Crystal & Space group & System & Functional & Remark & Result \\
\hline
ordered Sn0.875Ge0.125O2 & Immm & fluorine substituting for oxygen & ML-DFT-HSE06 & further charges may be stable & (+/0) charge transition level above the VBM 2.8 eV \\
a-Se14Ge86 & - & - & ML-r²SCAN+rVV10 & a learned potential made the glass & formation energy per atom (E_form) 0.1 eV/atom \\